Estimates for ideal, clean interfaces

When a film of cubic GaAs(111)B on rhombohedral CaMgC2O6(10-14) is calculated with estimated r2SCAN+rVV10, the W_sep is 0.4 J m⁻².

When Im-3m Nb(110) on Pm-3m ScPt(111) is calculated with estimated r2SCAN+rVV10, the W_sep is 3.4 J m⁻².